triclinic CuMgRhF6 (P-1, #2); ML-r²SCAN (remark: without LO-TO splitting); maximum zone-center phonon frequency (no LO-TO splitting): 528 cm⁻¹
monoclinic Lu2OSe2 (C2/m, #12); ML-r²SCAN+rVV10 (remark: without LO-TO splitting); maximum zone-center phonon frequency (no LO-TO splitting): 595 cm⁻¹
trigonal LiMnCrO4 (P3_121, #152); ML-HSE06 (remark: without LO-TO splitting); maximum zone-center phonon frequency (no LO-TO splitting): 731 cm⁻¹
orthorhombic CuGaCrO4 (C222_1, #20); ML-r²SCAN+U (remark: without LO-TO splitting); maximum zone-center phonon frequency (no LO-TO splitting): 713 cm⁻¹
tetragonal Fr3RbSb4Mo3WO24 (P4_122, #91); ML-HSE06 (remark: without LO-TO splitting); maximum zone-center phonon frequency (no LO-TO splitting): 968 cm⁻¹
NaGaF4 (C2/c); ML-r²SCAN (remark: without LO-TO splitting); maximum zone-center phonon frequency (no LO-TO splitting): 597 cm⁻¹
triclinic Ho2Ni(SO4)2(TeO3)2 (P-1, #2); ML-r²SCAN (remark: without LO-TO splitting); maximum zone-center phonon frequency (no LO-TO splitting): 1181 cm⁻¹
orthorhombic MnPt2 (Pnma, #62); ML-r²SCAN (remark: without LO-TO splitting); maximum zone-center phonon frequency (no LO-TO splitting): 220 cm⁻¹
orthorhombic La2ScP3O12 (Pccm, #49); ML-HSE06 (remark: without LO-TO splitting); maximum zone-center phonon frequency (no LO-TO splitting): 1183 cm⁻¹
monoclinic Sn3TeS3 (C2, #5); ML-r²SCAN+rVV10 (remark: without LO-TO splitting); maximum zone-center phonon frequency (no LO-TO splitting): 277 cm⁻¹
trigonal AlGeSe3 (P-31m, #162); ML-r²SCAN+D4 (remark: without LO-TO splitting); maximum zone-center phonon frequency (no LO-TO splitting): 357 cm⁻¹
monoclinic calcium amide (Ca(NH2)2) (P2_1/c, #14); ML-r²SCAN (remark: without LO-TO splitting); maximum zone-center phonon frequency (no LO-TO splitting): 3644 cm⁻¹
triclinic BaBrO2 (P-1, #2); ML-HSEsol (remark: without LO-TO splitting); maximum zone-center phonon frequency (no LO-TO splitting): 893 cm⁻¹
Ag2ZnSnSe2S2 (Fmm2); ML-r²SCAN+rVV10 (remark: without LO-TO splitting); maximum zone-center phonon frequency (no LO-TO splitting): 323 cm⁻¹
monoclinic Nb2V3RhO14 (Pc, #7); ML-r²SCAN (remark: without LO-TO splitting); maximum zone-center phonon frequency (no LO-TO splitting): 1006 cm⁻¹
SrCa6Sn2Ge3S12 (Cc); ML-r²SCAN+rVV10 (remark: without LO-TO splitting); maximum zone-center phonon frequency (no LO-TO splitting): 360 cm⁻¹